- Y₂W₄O₁₅ [P2₁/c], oxygen interstitial: ML-HSE (remark: further charges may be stable) (0/−1) CTL above the VBM 3.0 eV
- RbCu₂VS₄ [Ama2], fluorine at the sulfur position: ML-r²SCAN with HSE06 band edges (remark: further charges may be stable) (0/−1) CTL above the VBM 2.1 eV
- Cu2ZnGeSe2S2 [Pmn21], B on Ge's site: ML-r²SCAN with HSE06 band edges (remark: further charges may be stable) (0/−1) CTL above the VBM 0.0 eV
- SrUP₂S₈ [P4₂/mbc], vacancy on the strontium sublattice: ML-r²SCAN with HSE06 band edges (remark: further charges may be stable) (0/−1) CTL above the VBM 0.7 eV
- C₁₆H₁₂K₂O₆ [P2₁/c], arsenic at the oxygen position: ML-HSE (remark: further charges may be stable) (0/−1) CTL above the VBM 3.1 eV
- Au₃NbSe₂S₂ [Cmm2], niobium on the gold site: ML-r²SCAN with HSE06 band edges (remark: further charges may be stable) (0/−1) CTL above the VBM 1.6 eV
- Ba₂ZnO₃ [C2/c], chlorine at the oxygen position: ML-HSE (remark: further charges may be stable) (0/−1) CTL above the VBM 3.9 eV
- GeSe₂ [Fdd2], aluminum at the germanium position: ML-r²SCAN+rVV10 with HSE06 band edges (remark: further charges may be stable) (0/−1) CTL above the VBM 0.7 eV
- SbBiO₃ [P2₁/c], phosphorus at the oxygen position: ML-HSE (remark: further charges may be stable) (0/−1) CTL above the VBM 1.7 eV
- pabstite (BaSnSi₃O₉), nitrogen at the oxygen position: ML-r²SCAN with HSE06 band edges (remark: further charges may be stable) (0/−1) CTL above the VBM 2.7 eV
- Ga7AlP8 [F-43m], Si on P's site: ML-r²SCAN with HSE06 band edges (remark: further charges may be stable) (0/−1) CTL above the VBM 0.2 eV
- ordered MgSn₀.₅Ge₀.₅N₂ [Pmn2₁], manganese at the tin position: ML-HSE (remark: further charges may be stable) (0/−1) CTL above the VBM 1.8 eV